Approximate values: calculated results with some random noise added.

Entry for Ga migration by the vacancy mechanism in InP (F-43m, zinc-blende, on In's site, paired with a vacancy of In, charge -3): approximate DFT (r2SCAN) energy at the top of the highest solute-atom jump = about 2.49 eV.
When diffusion of interstitial Mn in rhombohedral lithium metatantalate (3+ charge state, unpaired electrons: 4) is treated with approximate hybrid DFT (HSE06), the migration energy in the (0 0 1) plane is about 1.7 eV.
The interstitial site energy in the bulk-like region of GaAs, referenced to the main interfacial site obtained with approximate hybrid DFT (HSE06) for an interstitial copper atom at the interface of In$_{0.25}$Ga$_{0.75}$As grown on (001)-oriented GaAs (1.56×10¹⁴ cm⁻²) is about 0.07 eV.
In approximate r²SCAN+rVV10, the unrelaxed work of separation W$_{sep}$ associated with SnO monolayer contacted by In(101) is 0.44 J/m2.
Method: approximate hybrid DFT (HSE06); property: conduction-band offset (Si$_{0.75}$Ge$_{0.25}$ minus Si); structure: the interface of Si0.75Ge0.25 on Si(110) (remark: the alloy is an ordered stand-in); value: about 0.1 eV.
Approximate DFT (r2SCAN) puts the E(impurity at interface) − E(impurity in bulk Ge) for P_Ge at the GaAs/Ge(001) heterointerface (0.78×10¹⁴ cm⁻²) at about -0.2 eV.
Approximate HSE06 + spin-orbit coupling Φ$_{Bn}$ shift for sample 11 of the Si/amorphous Ti$_{0.50}$Si$_{0.50}$ junction with Si replaced by As at site 7 of the film (neighbour shell of 5 Ti and 3 Si): about -0.03 eV.
